Estimates, from a fitted model

Columns: ML-estimated enthalpy of formation [eV/atom]; ML-estimated bulk modulus [GPa]; ML-estimated modulus of rigidity [GPa]
NaDyPt$_{3}$Se$_{5}$ (sodium dysprosium platinum selenide), -0.90 64 23.4
Rb$_{2}$SeO$_{3}$, -1.66 22.7 11.1
RbDy2Br7 (Pnma), -2.16 15.7 7.6
K$_{3}$LiEuH$_{6}$ (potassium lithium europium hydride), -0.42 19.5 14.2
ZrNbGa3Co2, -0.48 152 84
Y$_{2}$Ta$_{2}$Bi$_{2}$O$_{11}$ (yttrium tantalum bismuth oxide), -2.83 124 65
YbBrF6, -2.40 17.4 11.2
In$_{5}$Ge$_{2}$ (indium germanide), -0.02 47.4 14.3
scandium(III) bromide (ScBr$_{3}$), -1.99 15.5 10.0
DyClS, -2.47 42.4 21.0
Cs$_{2}$CeTe$_{2}$Cl$_{7}$, -1.85 14.1 6.9
BeICl, -1.14 13.3 7.4
RbZnBr$_{3}$ (rubidium zinc bromide), -1.55 13.5 6.6
KLi$_{2}$Be$_{2}$H$_{7}$ (potassium lithium beryllium hydride), -0.30 22.3 22.3
EuNaSe$_{2}$ (europium sodium selenide), -1.75 41.2 19.2
LiPdI3, -0.67 15.5 6.7
AgCoS$_{2}$ (silver cobalt sulfide), -0.39 86 30.4
intermetallic K$_{0.79}$Na$_{0.21}$Li$_{0.91}$, -0.01 6.4 2.30
NaCu4Se4, -0.39 47.5 16.4
Tb$_{2}$Pt$_{2}$O$_{5}$ (terbium platinum oxide), -2.38 187 68
intermetallic Nb$_{5}$In$_{3}$, -0.07 140 60
Rb$_{2}$Pr$_{2}$TiBr$_{12}$ (rubidium praseodymium titanium bromide), -1.93 15.2 7.7
AsCl4, -0.69 8.6 4.85
Al$_{2}$PdPb$_{2}$Cl$_{12}$ (aluminum palladium lead chloride), -1.38 14.7 6.7